# Predictions of a model fitted to DFT for known or invented materials (not first-principles results)

According to ML-r2SCAN meta-GGA, tungsten(VI) dichloride dioxide (WO₂Cl₂) [Pnma] (300 K) has a lattice heat conductivity of 2.8 W/mK. At the ML-r2SCAN+U level, Mn₂SnSiO₆ [I4̄2d] (300 K) shows a lattice heat conductivity of 3.1 W/mK. According to ML-r2SCAN meta-GGA, LiMgP [P4̄3m] (300 K) has a lattice heat conductivity of 7 W/mK. At the ML-r2SCAN+rVV10 level, K₂Te₅ [Cmcm] (300 K) shows a lattice heat conductivity of 0.7 W/mK. According to ML-r2SCAN+U, BaBi3Fe3SnO12 [R3] (at 300 K) has a lattice heat conductivity of 2.1 W/mK. According to ML-r2SCAN+rVV10, Al4P3As [P-43m] (at 300 K) has a lattice heat conductivity of 60 W/mK. At the ML-r2SCAN+rVV10 level, Ba₃Ca₂₁Sb₁₄P₂ [P3̄m1] (300 K) shows a lattice heat conductivity of 1.2 W/mK. At the ML-r2SCAN meta-GGA level, PrPO4 [I41/a] (at 300 K) shows a lattice heat conductivity of 7 W/mK.